Estimated by a model fitted to DFT

Formula	Symmetry	System	Functional	Binding energy (positive if they attract) (between neutral defects) [eV]
monoclinic HfO2	P21/c	Cu on Hf's site next to N on O's site	ML-HSE06	3.43